Neural-network predictions for materials that may not exist

When a-SiO2/(Ti,C)O_x/a-HfO2 (Ti:C = 75:25 in the interlayer) is calculated with ML-r2SCAN (remark: a learned potential made the glass; this method failed a lab check; the HfO2 is largely crystalline), the ΔV_T is -0.165 V.
We ran ML-r²SCAN+rVV10 on ZrTiSe4 in bilayer form (remark: this method failed a lab check) and found that its work of separation is 0.310 J/m2.
When HfVTe3 (C2/m, no. 12) is calculated with ML-r2SCAN, the incompressibility is 32.7 GPa.
When ThN(100) on a SrSiO3(11-1) substrate is calculated with ML-r²SCAN+rVV10 (remark: this method failed a lab check), the work of separation is 0.82 J/m2.
When I4/mmm La2BiO2(101) on P3221 SiO2(10-10) is calculated with ML-r²SCAN+rVV10 with HSE06 band edges (remark: this method failed a lab check), the electron Schottky barrier is 2.90 eV.
When YThZr2PaSb3 (Pca2_1, no. 29) is calculated with ML-PBEsol + SOC, the electrical resistivity at 300 K is 54 μΩ-cm.
We ran ML-r2SCAN on the (100) Cr3FeO6 surface (Pnma, no. 62) and found that its ionisation energy is 4.51 eV.
We ran ML-r2SCAN on the (021) SmTi4Cr4Cu4 surface (Cmcm, no. 63) and found that its E_ads(N) from r2SCAN is -2.77 eV.
We ran ML-r2SCAN on Zr8AgSn2Te6 (Immm) and found that its ω_p is 2.62 eV.
When LiTl2MnBr5 (Cmc2_1, no. 36) is calculated with ML-r²SCAN+U+rVV10 and HSE06, the high-frequency dielectric constant is 4.05.
We ran ML-HSE06 + SOC on the In0.0625Al0.4375Ga0.5N/ZnO heterojunction (substrate: GaN(0001)) (remark: this method failed a lab check) and found that its band offset CBM(second layer) − CBM(first layer) is -0.69 eV.
When CeZr2Pb (Cmcm) is calculated with ML-r2SCAN, the ω_p is 2.08 eV.